| compound | space group | method | absorptance averaged over the solar spectrum in the opaque limit [%] |
|---|---|---|---|
| Nb4BSc5 | C2/m | ML-r²SCAN | 41 |
| Hf3La2Ta | P4/mmm | ML-r²SCAN | 37 |
| NbVPd6 | P4/mmm | ML-r²SCAN | 39 |
| Sc4NiIr2Zn | C2221 | ML-r²SCAN | 43 |
| Ti2IrPt4As3 | P-4m2 | ML-r²SCAN | 45 |
| Sr9Mg17Co24Sn2Pd2 | R32 | ML-r²SCAN | 42 |
| Zr2Pd3Pt3 | Pmmm | ML-r²SCAN | 43 |
| Ba4Ag3Au | C222 | ML-r²SCAN | 44 |
| HfAl2Bi2Sb2Pd11 | Pmm2 | ML-r²SCAN | 38 |
| Ni2PtGa3 | P4/mmm | ML-r²SCAN | 37 |
| Ca4Mg3Ga8Ni3Ir2 | P-4m2 | ML-r²SCAN | 35 |
| PtRu2Sn2Sb2 | C2/m | ML-r²SCAN | 48 |
| Ti4Zn2Si7B | Cmcm | ML-r²SCAN | 45 |
| RhSc2Ge3 | P4/mmm | ML-r²SCAN | 41 |
| SrYFe12 | P4/mmm | ML-r²SCAN | 41 |
| Sr4AgSn8Pd6Au | P-4m2 | ML-r²SCAN | 33 |
| Ba3Sr10Hf4Rh6 | I4/mmm | ML-r²SCAN | 49 |
| Zr10Al3Sb3 | P-62m | ML-r²SCAN | 46 |
| HfZr5 | P6/mmm | ML-r²SCAN | 39 |
| GaNb2Ir2 | P4/mbm | ML-r²SCAN | 42 |
| Sc4AuSb3 | P4/mmm | ML-r²SCAN | 50 |
| Zr6MoTe2 | P-62m | ML-r²SCAN | 41 |
| ordered AuSi0.5Ge1.5 | Imm2 | ML-r²SCAN+rVV10 | 46 |
| ErNbSnN | P-6m2 | ML-r²SCAN | 42 |
| Y4Ge2PdRh | P21/m | ML-r²SCAN | 48 |
| La4ZrMg5 | Immm | ML-r²SCAN+rVV10 | 38 |
| Zr4AuC3 | P63/mmc | ML-r²SCAN | 47 |
| CaScNi2Pt4 | P-4m2 | ML-r²SCAN | 39 |
| GaIr3Ag4 | Pmmm | ML-r²SCAN | 33 |
| Y6Zn2Ga | Immm | ML-r²SCAN | 42 |
| Mg3Zr6Al11CoTe2 | P1 | ML-r²SCAN | 45 |
| Sr2Cu3P4 | Ibam | ML-r²SCAN | 63 |